Estimates, from a fitted model

For each compound: ML-estimated mean atomic volume [Å³]; ML-estimated Debye temperature [K]; ML-estimated highest zone-centre phonon frequency [cm⁻¹]; ML-estimated temperature of fusion [K]; ML-estimated bulk modulus [GPa]
IrHg(OCN)4: 17.07 180 2486 603 18.7
C3H3PNCl2: 15.07 210 3167 391 8.2
CeMnZn2: 19.20 240 215 1153 69
K0.09ScLi2.91B2O6: 9.84 630 1336 1481 80
K2Sr2Si2O7: 15.47 410 960 1546 67
Sr5Fe2F16: 14.01 360 552 1221 65
VSnF6: 15.05 240 635 756 12.7
ZrP0.05As0.95: 20.0 370 300 2221 124
BH2PtC6Cl2: 15.36 210 3357 619 14.3
Sm2SeO6: 13.30 390 828 1816 131
PdAl2Sb2: 22.7 270 326 1075 74
Sr5B10Pd14: 14.40 340 581 1653 143
Gd2HgS4: 24.7 210 331 1627 71
Rb3Ta2AsSe11: 29.1 150 321 930 18.2
Sr2Co3Cu4Ge3As10: 18.79 280 290 1124 77
Ti4Pd2S: 15.51 300 399 1670 158
Cs6InO4Cl (P63mc): 29.2 140 487 930 24.2
SrRbEuSi3O9: 14.76 400 1062 1694 78
Er2Co3Si5B: 13.97 470 606 1714 154
Co1.98Zn0.02AlO5H3: 8.60 570 2422 1194 107
K8Tl3: 49.4 110 121 556 8.2
C7H7Br5Ru: 15.85 170 3178 476 9.8